# Surrogate-model predictions (not simulated directly)

We ran ML-r²SCAN+rVV10 on amorphous B93H7 (2.588 g/cc) (remark: a learned potential made the glass) and found that its Young's modulus is 436 GPa.